Estimates, from a fitted model

For each compound: ML-estimated refractive index; ML-estimated forbidden gap [eV]; ML-estimated high-frequency relative permittivity; ML-estimated characteristic Debye temperature [kelvin]
Li2S0.8Se0.2O4 [No. 14] = 1.5 6.72 2.27 462
Mo3Mg2K2O12 = 1.7 4.10 2.94 318
TaH4BrO4 = 1.8 4.01 3.32 261
CaCl2O6 = 1.5 7.60 2.49 292
PbTi3SrO9 = 2.4 2.69 5.4 447
NaHgBr3H4O2 = 1.8 3.56 3.04 152
FeCs3I4NO3 [No. 62] = 2.0 2.06 3.67 119
CoSbH14O11 = 1.6 3.46 2.58 398
Pt3NaK6I19 = 2.6 1.38 5.2 112
CdK3B5Se10 = 2.2 2.52 4.50 169
NaH6ClO7 = 1.4 7.60 2.13 355
PdSm2BaS5 [No. 127] = 2.8 1.50 7.2 270
Cl10RbYb3 = 1.7 3.75 2.91 186
MgLi2Ge2O6 = 1.7 5.76 2.82 545
Ga2Ca3H12O12 = 1.6 5.66 2.74 459
Pr2Te7Cl2O17 = 2.0 3.75 4.12 251